ML-r2SCAN+rVV10 gives Sc2Cd2Cu2Te7 in Pc, #7 an atomisation energy per atom of 3.48 eV atom⁻¹.
ML-r2SCAN predicts that Ga5Fe5Cu2P4 in I4/mmm, #139 has an atomisation energy per atom of 3.89 eV atom⁻¹.